{"formula": "Mg2MoO7Se", "sg": "P2_1", "xc": "ML-DFT-r2SCAN", "bulk modulus under hydrostatic loading [GPa]": 48}